Machine-learning estimates, not calculations

ML-estimated hybrid DFT (HSE06) gives the P-vacancy pair (PZn–VZn) in zincite (ZnO) a binding energy (positive if they attract) (P_Zn(+3) + v_Zn(-2) → P_Zn–v_Zn(+1)) of 3.13 eV.
surrogate DFT (r2SCAN) predicts that V$_{Si}$-mediated Cu$_{Si}$ diffusion in orthorhombic NiSi [Pnma] (orthorhombic) has a migration barrier of 1.66 eV.
ML-hybrid DFT (HSE06) predicts that the O-C pair (O$_{N}$–C$_{i}$) in β-Si$_3$N$_4$ (remark: shallow levels aren't counted) has a transition level above valence band (0/-1) of 2.66 eV.
surrogate hybrid DFT (HSE06) predicts that the N-Cr pair (N$_{O}$–Cr$_{i}$) in corundum (Al$_2$O$_3$) has a binding energy (positive if they attract) (N_O(+1) + Cr_i(+3) → N_O–Cr_i(+4)) of -0.16 eV.
estimated DFT (r2SCAN) gives V$_{F}$-mediated S$_{F}$ diffusion in orthorhombic YF$_3$ [Pnma] (orthorhombic, net charge 0) a migration barrier of 1.15 eV.
ML-hybrid DFT (HSE06) gives Ge on Si's site next to Te on O's site in α-quartz SiO2 [P3221] a binding energy (positive if they attract) (Ge_Si(-1) + Te_O(-1) → Ge_Si–Te_O(-2)) of 1.33 eV.
ML-predicted DFT (r2SCAN) gives Be interstitial migration in cubic Cu$_2$O [Pn$\bar{3}$m] (cuprite, net charge 0) a migration barrier of 0.73 eV.
ML-estimated hybrid DFT (HSE06) gives the Cl-Hf pair (ClN–HfAl) in wurtzite AlN [P6$_3$mc] a binding energy (positive if they attract) (Cl_N(+2) + Hf_Al(+1) → Cl_N–Hf_Al(+3)) of -1.23 eV.